Estimates, from a fitted model

For each compound: ML-estimated elastic modulus E [GPa]; ML-estimated bulk modulus [gigapascals]; ML-estimated Debye temperature [kelvins]; ML-estimated ΔH_f [eV/atom]
Eu8Ga18.36Si10Ge17.64 | 95 66 280 -0.35
Br2 Mo1 O5 Sr3 | 57 44 254 -2.71
MgSi0.92Hf0.08N2 (No. 33) | 260 170 822 -1.41
Ho2 La1 O7 V1 | 151 120 388 -3.52
Al2 Nb1 | 231 140 526 -0.40
Hf0.21Zr0.79B2 | 519 240 848 -1.07
Fe3.4Ge0.6N0.95 | 191 170 405 -0.11
Nb0.08Co0.92 | 222 190 433 -0.06